Machine-learning estimates, not calculations

- wurtzite GaN (space group P63mc), As_Ga–H_i pair: ML-HSE06 hybrid DFT binding energy (positive if they attract) (between neutral defects) 1.49 eV
- Ca1 F2 (space group Fm-3m), Mn_Ca–Y_Ca pair: ML-HSE06 hybrid DFT binding energy (positive if they attract) (Mn_Ca(-1) + Y_Ca(-1) → Mn_Ca–Y_Ca(-2)) 0.49 eV
- low quartz (SiO2), Va_Si–K_i pair: ML-estimated HSE06 hybrid DFT binding energy (positive if they attract) (Fermi level at the conduction band's bottom) 2.8 eV
- diamond-cubic Ge (space group Fd-3m), Mg on Ge's site next to interstitial F: ML-estimated HSE06 hybrid DFT binding energy (positive if they attract) (Fermi level at the conduction band's bottom) 0.05 eV
- sinoite (Si2N2O), C_O–Cl_N pair: surrogate HSE06 hybrid DFT binding energy (positive if they attract) (Fermi level at the conduction band's bottom) -0.86 eV
- cassiterite (SnO2), Cd_Sn–O_i pair: surrogate HSE06 hybrid DFT binding energy (positive if they attract) (Cd_Sn(-1) + O_i(0) → Cd_Sn–O_i(-1)) 1.14 eV
- monoclinic HfO2 (space group P21/c), Fe_Hf–Va_Hf pair: ML-HSE06 hybrid DFT binding energy (positive if they attract) (Fe_Hf(-1) + v_Hf(0) → Fe_Hf–v_Hf(-1)) 0.44 eV
- zinc blende SiGe (space group F-43m), defect pair of a vanadium-on-germanium substitution and hydrogen at an interstitial site, long-range-ordered alloy: surrogate HSE06 hybrid DFT binding energy (positive if they attract) (between neutral defects) 1.9 eV
- α-quartz GeO2 (space group P3121), Hf on Ge's site next to interstitial vanadium (V, which isn't a vacancy): ML-predicted HSE06 hybrid DFT binding energy (positive if they attract) (Hf_Ge(0) + vanadium_i(+1) → Hf_Ge–vanadium_i(+1)) 0.35 eV
- rhombohedral perovskite LaAlO3, Va_La–Va_La pair: ML-estimated HSE06 hybrid DFT binding energy (positive if they attract) (v_La(-1) + v_La(-1) → v_La–v_La(-2)) 1.17 eV
- zinc blende InP, As_In–Zr_In pair: ML-HSE06 hybrid DFT binding energy (positive if they attract) (Fermi level at the valence band's top) -0.51 eV
- Ga1 In1 O4 Zn1 (space group P2/m), Ag_Zn–Li_Ga pair, long-range-ordered alloy: estimated HSE06 hybrid DFT binding energy (positive if they attract) (Ag_Zn(-1) + Li_Ga(-1) → Ag_Zn–Li_Ga(-2)) 0.07 eV
- cubic ZnTe, F_Te–C_i pair: ML-HSE06 hybrid DFT binding energy (positive if they attract) (between neutral defects) 2.09 eV
- monoclinic Ga2O3, N_O–Fe_i pair: estimated HSE06 hybrid DFT binding energy (positive if they attract) (between neutral defects) 1.98 eV
- w-AlN, As_N–Si_Al pair: estimated HSE06 hybrid DFT binding energy (positive if they attract) (between neutral defects) 0.48 eV
- anatase TiO2 (space group I41/amd), Si on O's site next to interstitial C: ML-estimated HSE06 hybrid DFT binding energy (positive if they attract) (between neutral defects) 2.25 eV
- corundum (Al2O3), Be_Al–F_O pair: estimated HSE06 hybrid DFT binding energy (positive if they attract) (Be_Al(+1) + F_O(+1) → Be_Al–F_O(+2)) 0.06 eV
- Hf1 O4 Zr1 (space group Pc), Sc_Zr–Na_i pair, long-range-ordered alloy: ML-predicted HSE06 hybrid DFT binding energy (positive if they attract) (Sc_Zr(-1) + Na_i(-1) → Sc_Zr–Na_i(-2)) 0.1 eV
- monoclinic ZrO2, Sn_Zr–H_i pair: ML-predicted HSE06 hybrid DFT binding energy (positive if they attract) (Sn_Zr(0) + H_i(-1) → Sn_Zr–H_i(-1)) 0.52 eV
- diamond cubic Si, Mg_Si–Pd_Si pair: ML-HSE06 hybrid DFT binding energy (positive if they attract) (Mg_Si(0) + Pd_Si(0) → Mg_Si–Pd_Si(0)) 2.17 eV
- 3C-SiC (space group F-43m), Sb on C's site next to interstitial Li: surrogate HSE06 hybrid DFT binding energy (positive if they attract) (between neutral defects) -0.15 eV
- bixbyite In2O3, Cl_O–Zn_In pair: ML-predicted HSE06 hybrid DFT binding energy (positive if they attract) (Fermi level at the conduction band's bottom) 1.1 eV
- h-BN (space group P63/mmc), B_N–Y_B pair: surrogate HSE06 hybrid DFT binding energy (positive if they attract) (B_N(0) + Y_B(0) → B_N–Y_B(0)) 0.98 eV
- molybdenite (MoS2) (space group P63/mmc), Se_S–Ni_i pair: ML-HSE06 hybrid DFT binding energy (positive if they attract) (between neutral defects) -0.04 eV